## K₂SbTeO₁₂ [No. 146]
ML-r2SCAN shifted to the HSE06 gap results
optical birefringence (λ → ∞): 0.06

## Zr₂AuNb [No. 83]
ML-r2SCAN results
free-carrier plasma energy without interband screening: 4.3 eV

## Ca2Al3ZnGe4 [I4/mmm], neutral Ge vacancy, Ge-rich
ML-r2SCAN results
unrelaxed defect formation energy: 0.8 eV

## TiTcB2 [Amm2]
ML-r2SCAN results
√⟨v_F²⟩: 4.5 ×10⁵ m/s